Approximate values from a learned model (not simulated directly)

tetragonal SrRh<sub>2</sub>Tl<sub>2</sub> in I4/mmm, no. 139 by ML-DFT-HSE06 -> predicted band gap E<sub>g</sub> 0.00 eV
orthorhombic Zn<sub>4</sub>Te<sub>3</sub>Se in Pmm2, no. 25 by ML-DFT-HSE06 -> predicted band gap E<sub>g</sub> 1.97 eV
CsNi3SnTa2O9(BO3) in P4bm by ML-DFT-HSE06 -> predicted band gap E<sub>g</sub> 4.03 eV
CuGaS2 in I-42d by ML-DD-RSH-CAM with spin-orbit coupling -> predicted band gap E<sub>g</sub> 2.75 eV
monoclinic RbAuSnO<sub>3</sub> in P2<sub>1</sub>/c, no. 14 by ML-DFT-HSE06 -> predicted band gap E<sub>g</sub> 2.58 eV
monoclinic K<sub>3</sub>CaF<sub>7</sub> in Cm, no. 8 by ML-DFT-HSE06 -> predicted band gap E<sub>g</sub> 3.40 eV
RbLi4AgHgH5Cl3 in Pna21, No. 33 by ML-DFT-HSE06 -> predicted band gap E<sub>g</sub> 3.98 eV
rhombohedral PuHCl<sub>2</sub> in R3m, no. 160 by ML-DFT-HSE06 -> predicted band gap E<sub>g</sub> 3.17 eV
orthorhombic YAgSnS<sub>4</sub> in Imma, no. 74 by ML-GW (G0W0@r2SCAN) -> predicted band gap E<sub>g</sub> 1.05 eV
Ag2HgSiS4 in Pmn21 by ML-GW (G0W0@r2SCAN) -> predicted band gap E<sub>g</sub> 1.66 eV
orthorhombic NiSeO<sub>3</sub> (nickel selenite) in Pnma, no. 62 by ML-DFT-HSE06 -> predicted band gap E<sub>g</sub> 4.51 eV
triclinic Ba<sub>2</sub>CrHfO<sub>6</sub> in P-1, no. 2 by ML-DFT-HSE06 -> predicted band gap E<sub>g</sub> 1.97 eV
Ge14H34B18CoOSe4 in P1, No. 1 by ML-DFT-HSE06 -> predicted band gap E<sub>g</sub> 1.56 eV
tetragonal Ca<sub>2</sub>Pd<sub>3</sub>Bi<sub>4</sub> in I4/mmm, no. 139 by ML-DFT-HSE06 -> predicted band gap E<sub>g</sub> 0.00 eV
orthorhombic LaRh<sub>3</sub>BSn in Cmcm, no. 63 by ML-DFT-HSE06 -> predicted band gap E<sub>g</sub> 0.00 eV
tetragonal BiTaHfO<sub>6</sub> in P4<sub>2</sub>nm, no. 102 by ML-DFT-HSE06 -> predicted band gap E<sub>g</sub> 3.99 eV
rhombohedral HoGeTe<sub>3</sub> in R-3, no. 148 by ML-DFT-HSE06 (remark: 4f levels left out) -> predicted band gap E<sub>g</sub> 1.33 eV
monoclinic Zn<sub>5</sub>SnS<sub>6</sub> in C2/m, no. 12 by ML-DD-r2SCANH with spin-orbit coupling -> predicted band gap E<sub>g</sub> 2.25 eV
monoclinic Cu<sub>3</sub>Zn<sub>3</sub>(PO<sub>4</sub>)<sub>4</sub> in P2<sub>1</sub>/c, no. 14 by ML-DFT-HSE06 -> predicted band gap E<sub>g</sub> 3.87 eV
Sb3O4Cl in P2/c by ML-DFT-HSE06 -> predicted band gap E<sub>g</sub> 3.76 eV
monoclinic Ca<sub>2</sub>Au<sub>3</sub>NbO<sub>6</sub> in C2/m, no. 12 by ML-DFT-HSE06 -> predicted band gap E<sub>g</sub> 2.23 eV
trigonal FeSiSbO<sub>6</sub> in P-31c, no. 163 by ML-DFT-HSE06 -> predicted band gap E<sub>g</sub> 3.61 eV
rhombohedral Sr<sub>3</sub>LaScAlSbO<sub>10</sub> in R3, no. 146 by ML-GW (G0W0@r2SCAN) -> predicted band gap E<sub>g</sub> 6.34 eV
monoclinic P<sub>2</sub>SeTe<sub>2</sub> in C2, no. 5 by ML-DFT-HSE06 -> predicted band gap E<sub>g</sub> 1.09 eV